Predictions of a model fitted to DFT for materials that may not exist (not simulated directly)

## PdAs2 on InAlAs2(001)
ML-r2SCAN with HSE06 band edges results
remark: this method failed a lab check
E_c − E_F at the interface: 0.80 eV

## CoAs–ZnO(0001) interface
ML-r2SCAN with HSE06 band edges results
remark: this method failed a lab check
E_c − E_F at the interface: -0.16 eV